Estimates for ideal, clean interfaces

Formula & Method & Work of separation [J/m2] \\
\hline
cubic BaSe(100)/tetragonal Zr3GeO8(101) & estimated r2SCAN+rVV10 & 1.2 \\